Estimates, from a fitted model

# ML-estimated E_g [electron volts]
BaPbSe3 | 1.1
Co2S3O12 | 2.7
In2BeSe4 | 2.1
Ge0.8Sn0.2Sb | 0.28
Sr2.76Eu0.24Sb4S9 | 1.6
LaBr2.94Cl0.06 | 5.4
Ba2Mn0.9Zn0.1Ag1.86Se2O2 | 1.2
Hf0.99Fe0.01S2 | 2.0
FeSnTe4Tl2 | 0.49
K2Mg3S4 | 4.3
MgGa1.7Al0.3Se4 | 3.0
CuFe0.89Mn0.11O2 | 1.3
As2S0.18Se2.82 | 1.9
GeHoO4Rb | 5.3
In0.52Ga0.48P | 1.9
SrBeSiO4 | 7.4
BaBiCl0.5Br0.5O2 | 3.5
Cs2PbCl5.89Br0.11 | 3.0
BaGe7Sb10 | 0.41
AlLiS2 | 4.8
Cu3Sb0.91Sn0.09S4 | 0.9
CsCd4In4.95Ga0.05Se12 | 1.8
Na4O21P2Si6W | 3.7
O6Sn2Zr [C2/m] | 4.3